Predictions of a model fitted to DFT:

Calculations on Hg₃Se₂Br₂ (space group No. 12) with ML-r²SCAN+rVV10 yield a mean electron effective mass of 0.3 electron masses.
With ML-r²SCAN+U, we obtain for Tl₂BP₂O₆ (space group No. 12) a mean electron effective mass of 0.7 electron masses.
Calculations on AlSiTe₃ (space group No. 148) with ML-DFT (r2SCAN) yield a mean electron effective mass of 0.4 electron masses.
Calculations on Ce5C2Br9 (space group Pnma) with ML-r²SCAN+U+rVV10 yield a mean electron effective mass of 31 electron masses.
Calculations on C17H11BrN2 (space group P-1) with ML-r²SCAN+rVV10 yield a mean electron effective mass of 6 electron masses.
With ML-DFT (r2SCAN), we obtain for ScLiEuO₃ (space group No. 8) a mean electron effective mass of 1.0 electron masses.
With ML-DFT (r2SCAN), we obtain for Ca3Pr3MoWO12F3 (space group C2/c) a mean electron effective mass of 9 electron masses.
Calculations on AlRaIO₆ (space group No. 161) with ML-DFT (r2SCAN) yield a mean electron effective mass of 0.5 electron masses.
With ML-r²SCAN+U+rVV10, we obtain for Mo₂S₅ (space group No. 59) a mean electron effective mass of 1.0 electron masses.
With ML-r²SCAN+rVV10, we obtain for C₁₇H₁₅BrO₃ (space group No. 2) a mean electron effective mass of 8 electron masses.
With ML-r²SCAN+U+rVV10, we obtain for MnS₂O₆ (space group No. 146) a mean electron effective mass of 4 electron masses.
With ML-DFT (r2SCAN), we obtain for Hf₄OP₃F₅ (space group No. 14) a mean electron effective mass of 0.7 electron masses.